Predictions of a model fitted to DFT (not calculations).

We ran an ML model of the study of adsorption in HSE06+D4 (starting from r2SCAN's structures) on the (0001) surface of GePd5 [P-62m] and found that its HSE06-D4 adsorption energy of CO is -2.1 eV.

We ran ML-RPBE on a (110)-oriented Co<sub>2</sub>WGe surface [No. 225] and found that its DFT (RPBE) adsorption energy for N* is -1.3 eV.

We ran ML-RPBE on a (100)-oriented Fe<sub>2</sub>VS<sub>4</sub> surface [No. 12] and found that its NH<sub>2</sub> adsorption energy (RPBE) is 0.3 eV.

We ran an ML model of the study of adsorption in HSE06 (starting from r2SCAN's structures) on a (110)-oriented Au<sub>3</sub>P surface [No. 82] and found that its ΔE<sub>ads</sub>(OH) at the HSE06 level is 0.5 eV.

When a (101)-oriented DyNiCo surface [No. 62] is calculated with ML-RPBE, the DFT (RPBE) adsorption energy for C* is 1.7 eV.

When a (1-11)-oriented Rb<sub>4</sub>LaInNi<sub>2</sub>Pd<sub>2</sub> surface [No. 148] is calculated with ML-RPBE, the DFT (RPBE) adsorption energy for O* is -1.0 eV.

We ran ML-DFT-r2SCAN on a (001)-oriented Zr<sub>4</sub>Rh<sub>3</sub>Cu surface [No. 47] and found that its r²SCAN ΔE<sub>ads</sub>(Cl) is -2.6 eV.

We ran ML-RPBE on a (0001)-oriented CaBa surface [No. 194] and found that its CH<sub>3</sub> adsorption energy (RPBE) is 0.4 eV.

We ran ML-DFT-r2SCAN on a (01-18)-oriented La<sub>4</sub>Sc<sub>3</sub>S surface [No. 166] and found that its r²SCAN ΔE<sub>ads</sub>(H) is -1.1 eV.

When a (10-10)-oriented V<sub>4</sub>AuGaC<sub>2</sub> surface [No. 187] is calculated with ML-RPBE, the DFT (RPBE) adsorption energy for H* is -0.3 eV.

We ran ML-RPBE on a (211)-oriented TaV<sub>3</sub>Ru<sub>2</sub>Pt<sub>3</sub> surface [No. 115] and found that its DFT (RPBE) adsorption energy for N* is -1.7 eV.

When a (101)-oriented Ca<sub>3</sub>Cu<sub>4</sub> surface [No. 71] is calculated with ML-RPBE, the DFT (RPBE) adsorption energy for H* is -0.4 eV.

We ran an ML model of the study of adsorption in HSE06+D4 (starting from r2SCAN's structures) on the (0001) surface of Zr2AuC [P63/mmc] and found that its N adsorption energy (HSE06+D4) is -2.8 eV.

When the (101) surface of Ti3Re2SnP2W4 [Pm] is calculated with ML-RPBE, the DFT (RPBE) adsorption energy for H* is -0.9 eV.

We ran ML-RPBE on a (131)-oriented TlSc<sub>6</sub>S<sub>4</sub> surface [No. 12] and found that its DFT (RPBE) adsorption energy for N* is -2.4 eV.

When a (001)-oriented Pd<sub>3</sub>As<sub>2</sub>S<sub>2</sub> surface [No. 12] is calculated with ML-DFT-r2SCAN, the r²SCAN ΔE<sub>ads</sub>(O) is 1.4 eV.